Machine-learning estimates, not calculations

estimated r2SCAN+rVV10 gives I4/mcm W2B (211)/Fm-3m Co2FeAl (100) an interface separation energy of 4.93 J/m².
estimated r2SCAN+rVV10 gives Fm-3m Yb(100) on P63/mmc Nd(0001) an interface separation energy of 1.49 J/m².
estimated r2SCAN+rVV10 gives F-43m AlP(111)A on Fd-3m C(111) an interface separation energy of 3.16 J/m².
estimated r2SCAN+rVV10 gives Pnma PbBr2 (001)/P-3m1 SrZn2As2 (0001) an interface separation energy of 0.37 J/m².
estimated r2SCAN+rVV10 gives P21/m HfTe3 (001)/Fm-3m NaI (100) (remark: this method failed a lab check: work of separation) an interface separation energy of 0.21 J/m².
estimated r2SCAN+rVV10 gives Pm-3m YMg(110) on P6422 TaSi2(10-10) an interface separation energy of 2.86 J/m².
estimated r2SCAN+rVV10 gives Pnma SrV2O6 (001)/Fm-3m KF (100) an interface separation energy of 0.31 J/m².
estimated r2SCAN+rVV10 gives I4/mmm Pt2Si(101) on Pmn21 Cu2ZnSiS4(010) (remark: this method failed a lab check: work of separation) an interface separation energy of 1.06 J/m².
estimated r2SCAN+rVV10 predicts that Pm-3m HoHg (100)/Pnma SrCaGe (001) (remark: this method failed a lab check: work of separation) has an interface separation energy of 1.61 J/m².
estimated r2SCAN+rVV10 predicts that P63/mmc PtSb (10-10)/P63mc MoN (10-11) has an interface separation energy of 1.81 J/m².
estimated r2SCAN+rVV10 gives Fm-3m TaC (100)/I4/mmm SnF4 (001) (remark: this method failed a lab check: work of separation) an interface separation energy of 1.34 J/m².
estimated r2SCAN+rVV10 predicts that P63/mmc NiSb (10-10)/C2/m CuAl (10-1) has an interface separation energy of 2.33 J/m².
estimated r2SCAN+rVV10 gives Im-3m Nb(111) on R-3m RbHoSe2(10-11) (remark: this method failed a lab check: work of separation) an interface separation energy of 1.32 J/m².
estimated r2SCAN+rVV10 gives P63/mmc MnSb (10-10)/Pnma PdGe (111) an interface separation energy of 1.74 J/m².
estimated r2SCAN+rVV10 gives In (101) on wurtzite-type GaN (11−20) (remark: this method failed its lab check) a work of interfacial separation per unit area of 1.18 J/m².
estimated r2SCAN+rVV10 gives P4/mbm Hf3Si2 (110)/R-3m PtCoO2 (01-12) an interface separation energy of 4.12 J/m².
estimated r2SCAN+rVV10 gives CuAu (101) on rock salt-type ZrC (001) (remark: this method has passed no lab check, and failed one on pairs that react) a work of interfacial separation per unit area of 2.13 J/m².
estimated r2SCAN+rVV10 gives Li (110) on Al2O3 (100) (β-gallia type) (remark: this method failed a lab check: a work of adhesion's change between two substrates) a work of interfacial separation per unit area of 0.9 J/m².
estimated r2SCAN+rVV10 predicts that Fm-3m La (110)/Fm-3m TaN (100) has an interface separation energy of 2.35 J/m².
estimated r2SCAN+rVV10 gives I4/mmm VNi3 (101)/R-3m GaGeTe (0001) (remark: this method failed a lab check: work of separation) an interface separation energy of 1.75 J/m².
estimated r2SCAN+rVV10 gives P4/nmm SrTiN2(001) on I4/m Ba2CaWO6(110) an interface separation energy of 1.03 J/m².
estimated r2SCAN+rVV10 predicts that P42/mnm ZnF2 (101)/P42/mnm MgH2 (110) has an interface separation energy of 1.49 J/m².
estimated r2SCAN+rVV10 gives Fd-3m LiZn(100) on Fm-3m NaF(100) (remark: this method failed a lab check: work of separation) an interface separation energy of 0.44 J/m².
estimated r2SCAN+rVV10 predicts that Im-3m Na (110)/I4/mcm Mo5Si3 (110) has an interface separation energy of 1.55 J/m².
estimated r2SCAN+rVV10 predicts that Fm-3m SnTe (100)/Fm-3m NaCl (100) has an interface separation energy of 0.23 J/m².
estimated r2SCAN+rVV10 predicts that Pm-3m Po (100)/Fd-3m HfW2 (110) has an interface separation energy of 2.83 J/m².
estimated r2SCAN+rVV10 gives Pm-3m YPt3 (100)/Cmce CoGe2 (110) an interface separation energy of 3.92 J/m².
estimated r2SCAN+rVV10 gives Fm-3m NdTe (100)/Fm-3m BaO (100) (remark: this method failed a lab check: work of separation) an interface separation energy of 0.5 J/m².
estimated r2SCAN+rVV10 predicts that Fm-3m HfN (100)/Fm-3m AgBr (100) (remark: this method failed a lab check: work of separation) has an interface separation energy of 1.29 J/m².
estimated r2SCAN+rVV10 gives P6/mmm TaB2 (10-12)/P6/mmm HfB2 (10-11) an interface separation energy of 3.31 J/m².
estimated r2SCAN+rVV10 gives Fm-3m DyH2(111) on R-3m RbLuS2(10-14) (remark: this method failed a lab check: work of separation) an interface separation energy of 0.67 J/m².
estimated r2SCAN+rVV10 gives P42/mnm MoO2(100) on Pm-3m Pd3Sn(110) an interface separation energy of 1.19 J/m².